# Estimates from a network trained on simulations for known or invented materials (not calculations)

- NbO4 (space group C2/c), Br interstitial, in the growth regime where the defect forms most readily: ML-r²SCAN+rVV10 with HSE06 band edges (remark: further charges may be stable) formation energy with Fermi level in mid gap 1.67 eV
- NaScTe2 (space group P-3m1), (01-12) surface: ML-r²SCAN+rVV10 surface energy 0.48 J/m2
- AlSb (space group P63mc), Si on Al's site: an ML model of the study of a defect (r²SCAN, against HSE06's band edges) (remark: further charges may be stable) defect's formation energy in mid-gap, under the growth that favours it 1.00 eV
- SiSn (Sn fraction 0.09375)/In0.25Al0.75As0.6875P0.3125 grown on Si0.875Ge0.125(001): ML-HSE06 with spin–orbit coupling (remark: this method failed a lab check) electron barrier from the first layer into the second 0.24 eV
- ordered Ga0.5Al0.5As (space group I-42d), substitutional Ti impurity at the Al site: ML-r²SCAN with HSE06 band edges (remark: further charges may be stable) transition level above valence band (+1/0) 0.67 eV
- Zr6C2N (space group C2/m), (010) face: ML-DFT-r2SCAN work function 3.16 eV
- La5ZnCuBi (space group P63/mmc): ML-DFT-r2SCAN plasma frequency 2.15 eV
- amorphous Sr48Ti31B11Zr10 oxide: ML-r²SCAN+rVV10 (remark: a learned potential made the glass) density 4.17 g/cm³
- Sc13Ti3Sn4N8 (space group P-43m): ML-DFT-r2SCAN phonon-limited resistivity at 300 K 55 μΩ cm
- Au(001) on TeO2(100) (paratellurite structure): ML-r²SCAN+rVV10 (remark: this method failed a lab check) work of separation 0.45 J/m²
- Ra6ThO8 (space group Fm-3m): ML-r²SCAN, quasi-harmonic to first order mean linear thermal expansion at 300 K by r2SCAN 11.9 10⁻⁶/K
- Hf3Ge3Pd2O14 (space group P21/c): ML-DFT-HSE06 electronic permittivity 4.10
- Y5Sc4Rh4 (space group I4/m), (310) surface: an ML model of the study of adsorption in HSE06 (starting from r²SCAN's structures) adsorption energy of H by HSE06 -1.07 eV
- Y3GaC3 (space group Pmma), (001) face: ML-DFT-PBEsol work function 3.33 eV
- film of a-B0.9In0.1O0.91N0.39 on ML WS2: ML-r²SCAN with hybrid band edges (remark: a learned potential made the glass; this method failed a lab check) electron barrier 2.10 eV
- Hf4BaO (space group P4/mmm): ML-DFT-r2SCAN energy of formation -0.81 eV/atom
- ordered In0.75Ga0.25As (space group P-43m), substitutional Er impurity at the Ga site: ML-DFT-HSE06 (remark: further charges may be stable; 4f levels left out) transition level above valence band (0/-1) 1.23 eV
- V4GaGeC2 (space group P-6m2): ML-DFT-r2SCAN energy of formation -0.55 eV/atom
- Tl2Np2O7 (space group C2/m): ML-r²SCANh electronic permittivity 4.67
- Mo3Y on top of a-Al2O3: ML-DFT-r2SCAN (remark: a learned potential made the glass) unrelaxed work of separation 2.86 J/m²
- V3Fe5Zn2 (space group Cmmm): ML-DFT-r2SCAN estimated band gap 0.00 eV
- La3Ni2Sb3O14 (space group R-3m): ML-DFT-HSE06 electronic permittivity 4.01
- AlAsO4 (space group P6422): ML-DFT-r2SCAN electronic permittivity by r2SCAN 2.38
- In2O3–ZnO–SnO2 glass (37.9 mol% In2O3, 48.3 mol% ZnO, 13.8 mol% SnO2): ML-r²SCAN+rVV10 (remark: a learned potential made the glass) Young's modulus 107 GPa